ML-r2SCAN, quasi-harmonic to first order predicts that CoFe3O6 (R32) has a mean linear thermal expansion coefficient at room temperature from r2SCAN of 6.6 ppm/K.
ML-r2SCAN+rVV10 predicts that Y$_3$K$_3$Sb$_4$ (I-43d) (at a temperature of 300 K) has a lattice thermal conductivity without isotope scattering of 1.16 W m-1 K-1.
ML-r2SCANh gives dysprosium aluminum garnet (Al$_5$Dy$_3$O$_{12}$) (remark: without LO-TO splitting) a highest-frequency Γ mode without LO–TO splitting of 875 1/cm.
ML-DD-RSH-CAM gives Co incorporated on the Ga sublattice in Ga$_2$CuAsTe$_2$ (I-4m2) (remark: further charges may be stable) a (0/+1) charge transition level above the VBM of 0.01 eV.
ML-r²SCAN predicts that Fe$_8$Ga$_{15}$V$_{12}$Al$_5$ (P-43m) has an estimated energy gap of 0.00 eV.
ML-r2SCAN+rVV10 gives PbIn$_6$Ba$_{12}$Se$_7$S$_{15}$ (P-1) (remark: without LO-TO splitting) a highest-frequency Γ mode without LO–TO splitting of 325 1/cm.
ML-r²SCAN gives Pd$_2$Hf$_4$SrBa$_3$O$_{10}$ (P3m1) an E$_{form}$ of -3.01 eV per atom.
ML-r2SCAN+rVV10 predicts that P4132 Nb3Al2C(100) on Fm-3m VN(100) (remark: this method failed a lab check) has a work of separation W$_{sep}$ of 2.97 J/m2.
ML-r2SCAN with HSE06's shift predicts that a-S-Ge-Sb-Te (33 at.% Ge, 21 at.% Sb and 12 at.% Te, balance S) (remark: a learned potential made the glass; this method failed a lab check) has an estimated band gap energy by the Tauc method of 0.63 eV.
ML-HSE06 gives Al$_2$Fe$_2$Si$_3$ (P4$_2$/n) an estimated energy gap of 0.00 eV.
ML-r2SCAN+rVV10 with HSE06 band edges gives F-43m AlAs(110) on Pnma CuSbS2(001) a valence band offset ΔE$_v$ (positive if lower in CuSbS$_2$) of 0.23 eV.
ML-r²SCAN predicts that La$_{24}$As$_2$O$_{41}$ (P222) has an ε$_∞$ of 4.12.